{"compound": "RbPrTiO4", "space_group": "Imma", "method": "ML-r²SCAN", "mean electron mass [electron masses]": 1.49}
{"compound": "MgMoN2", "space_group": "P63/mmc", "system": "C on N's site", "method": "ML-r2SCAN with HSE06 band edges", "remark": "further charges may be stable", "transition level above valence band (0/-1) [eV]": 0.01}
{"compound": "Ta2VSe2", "space_group": "I4/mmm", "system": "(001) surface", "method": "ML-r2SCAN+rVV10", "surface energy [J/m²]": 0.28}
{"compound": "KNaLaVO5", "space_group": "P4/nmm", "system": "Ba dopant on a K site, in the growth environment that most promotes this defect", "method": "ML-r2SCAN with HSE06 band edges", "remark": "further charges may be stable", "formation energy with Fermi level in mid gap [eV]": -1.14}
{"compound": "MgNi3B2", "space_group": "P6222", "method": "ML-r²SCAN", "bulk modulus [GPa]": 200}
{"compound": "Ba2HfO4", "space_group": "I4/mmm", "system": "F dopant on an O site", "method": "ML-r2SCAN with HSE06 band edges", "remark": "further charges may be stable", "transition level above valence band (+1/0) [eV]": 4.88}
{"compound": "Sc3Ni7B2", "space_group": "P63/mmc", "system": "(20-21) surface", "method": "ML-r²SCAN", "work function [eV]": 4.02}
{"compound": "Ga5P3Te2S", "space_group": "Pmm2", "method": "ML-r²SCAN", "predicted band gap [eV]": 1.02}
{"compound": "a-Si0.59La0.28Nb0.13O1.925", "method": "ML-r²SCAN", "remark": "a learned potential made the glass", "static dielectric constant": 10.6}
{"compound": "YAgSe2", "space_group": "Cm", "system": "temp. 300 K", "method": "ML-r²SCAN", "isotopically pure lattice thermal conductivity [W/(m K)]": 1.08}
{"compound": "Fe3MgAu", "space_group": "Cmcm", "method": "ML-r²SCAN", "predicted band gap [eV]": 0.00}
{"compound": "Sr2Mg5In2W6N14", "space_group": "P-4m2", "method": "ML-r²SCAN", "bulk modulus [GPa]": 179}
{"compound": "film of Im-3m Na(110) on Im-3m Ta(110)", "method": "ML-r2SCAN+rVV10", "remark": "this method failed a lab check", "work of separation [J/m²]": 1.39}
{"compound": "Bi2S3 (bismuth sulfide)", "space_group": "P21/m", "system": "(103) surface, from the bulk band edges", "method": "ML-r2SCAN+rVV10", "ionization potential [eV]": 5.68}
{"compound": "VTe (vanadium monotelluride)", "space_group": "P312", "method": "ML-rev-vdW-DF2", "predicted band gap [eV]": 0.00}
{"compound": "Nb4Ta2Ga3C3", "space_group": "C2/c", "method": "ML-r²SCAN", "plasma frequency [eV]": 3.99}
{"compound": "amorphous As30Sb27Te43", "method": "ML-r2SCAN+rVV10", "remark": "a learned potential made the glass", "Young's modulus [GPa]": 22.5}
{"compound": "BaGeS2", "space_group": "Pmc21", "system": "(102) surface", "method": "ML-r²SCAN", "adsorption energy of H by r2SCAN [eV]": 0.52}
{"compound": "Y2Pt2S7", "space_group": "Fd-3m", "system": "(211) surface", "method": "ML-r2SCAN+D4", "ionization potential [eV]": 5.14}
{"compound": "GeO2", "space_group": "P3121", "system": "Mg on Ge's site", "method": "ML-PBE0", "remark": "further charges may be stable", "transition level above valence band (+1/0) [eV]": 1.49}
{"compound": "K3Bi2P5Se12S4", "space_group": "P21", "method": "ML-r2SCAN+rVV10", "predicted band gap [eV]": 1.88}
{"compound": "amorphous La43Hf32Al25 oxide", "method": "ML-r2SCAN with HSE06's shift", "remark": "a learned potential made the glass; this method failed a lab check", "predicted Tauc gap [eV]": 5.58}
{"compound": "TeO2", "space_group": "P41212", "system": "F on Te's site", "method": "ML-HSE", "remark": "further charges may be stable", "transition level above valence band (0/-1) [eV]": 1.31}
{"compound": "HoAgO2", "space_group": "R-3m", "system": "(01-12) surface, from the bulk band edges", "method": "ML-r²SCAN", "remark": "4f levels left out", "ionization potential [eV]": 5.44}